Estimates, from a fitted model

# ML-estimated elastic constant C44 [GPa]
CeNa8O6: 36.8
Zn3MoO6: 41.5
Cs₂.₇Rb₀.₃Sb₂F₉: 8.0
Al₀.₀₄Au₀.₇₆Co₆.₃₂W₀.₈₈: 128
Ge₀.₉₅Se₀.₉₈S₀.₀₂: 28.3
cubic Cu1 Li1 Rh2 (Fm3̄m): 96
cubic Ho1 N3 (Pm3̄m): 33.9
ordered K₁.₅Na₁.₅S₂O₇: 17.3
Co2IrO4: 63
GdNi2B2Ir: 86
Ge₀.₁₅Ni₀.₈₅: 97
Sb1 Se1: 25.1
GdIr₂.₉N₀.₁: 57
Cd1 F18 I3 Rb1: 10.0
Si₀.₀₄Ge₀.₉₆: 61
Ge3 Te5: 15.4